These calculated values have been blurred a little, so none is exact.

The hole barrier for the amorphous Si<sub>0.6</sub>Al<sub>0.4</sub>O<sub>1.8</sub>/Ge interface (remark: a learned potential made the glass; this method failed its lab check), according to approximate r²SCAN with hybrid band edges, is 3.63 eV.
We report the approximate LDA (VASP, on a learned potential's structure) segregation energy per defect for a (100) twist grain boundary (Σ = 5) in copper with a monovacancy on the small-volume site as -0.29 eV.
In the case of largely disordered AuCa on amorphous HfSiO4 with 2 O/nm² between them (remark: a learned potential made the glass), the unrelaxed work of separation from approximate r2SCAN meta-GGA is 2.71 J/m².
With the approximate r2SCAN meta-GGA functional, the segregation energy per defect for the Rh Σ27(115) GB with F segregated to both the large- and small-volume substitutional sites works out to about -1.56 eV.
The transition level above valence band (+1/0) for the Fe<sub>i</sub>–Au<sub>Si</sub> pair in diamond cubic silicon (Fd-3m, No. 227), according to approximate r2SCAN meta-GGA, is 0.40 eV.
